Neural-network predictions (not first-principles results):

Task: estimate the ML-r2SCAN+rVV10 result for the interface between Ni (001) and fluorite-type CaF2 (110).
Answer: interlayer distance at the interface 2.2 Å